Rough figures, taken from calculations and perturbed at random

Calculations on a pair made of an O vacancy and a Ca-for-Al substitution (V_O–Ca_Al) in alpha-Al2O3 (R-3c, no. 167) with approximate HSE06 hybrid DFT yield a charge-state transition level (+2/+1) referenced to the VBM of 0.64 eV.
Calculations on a pair made of a C-for-N substitution and an As-for-N substitution (C_N–As_N) in hexagonal GaN with approximate HSE06 hybrid DFT yield a binding energy E_b (positive means attraction) for As_N^{+1} + C_N^{+1} + h⁺ -> (As_N-C_N)^{+3} of 1.01 eV.
Calculations on a pair made of a Sc-for-Hf substitution and a S-for-O substitution (Sc_Hf–S_O) in m-HfO2 with approximate HSE06 hybrid DFT (remark: a level of S_O–Sc_Hf may be missing) yield a binding energy E_b (positive means attraction) for S_O^{+4} + Sc_Hf^{-1} -> (S_O-Sc_Hf)^{+3} of 1.3 eV.
With approximate HSE06 hybrid DFT, we obtain for a pair made of a Nb-for-Zr substitution and a La-for-Zr substitution (Nb_Zr–La_Zr) in baddeleyite (ZrO2) a binding energy E_b (positive means attraction) for La_Zr^{0} + Nb_Zr^{+1} -> (La_Zr-Nb_Zr)^{+1} of 0.45 eV.
Calculations on a pair made of a Mg-for-Hf substitution and a Ga-for-Hf substitution (Mg_Hf–Ga_Hf) in monoclinic ordered Hf0.5Zr0.5O2 (Pc, no. 7) (chemically ordered alloy) with approximate HSE06 hybrid DFT (remark: the host may rearrange around Ga_Hf–Mg_Hf(+1); the host may rearrange around Ga_Hf–Mg_Hf(0)) yield a charge-state transition level (+1/0) referenced to the VBM of 0.6 eV.
With approximate HSE06 hybrid DFT, we obtain for a pair made of interstitial Mn and substitutional Au (Mn_i–Au_Si) in diamond cubic Si (Fd-3m, no. 227) a charge-state transition level (+1/0) under the CBM of 0.16 eV.
Calculations on Zn migration by the interstitial mechanism in GaAs (F-43m) (zinc-blende, charge 0) with approximate HSE06 hybrid DFT yield an E_mig for 3D diffusion of 1.78 eV.
With approximate HSE06 hybrid DFT, we obtain for a pair made of interstitial H and a B-for-Al substitution (H_i–B_Al) in wurtzite AlN a charge-state transition level (+1/-1) referenced to the VBM of 3.84 eV.
Calculations on Sn on Si's site next to interstitial O in alpha-quartz SiO2 (P3221) with approximate HSE06 hybrid DFT yield a binding energy E_b (positive means attraction) for Sn_Si^{0} + O_i^{+1} -> (Sn_Si-O_i)^{+1} of 1.07 eV.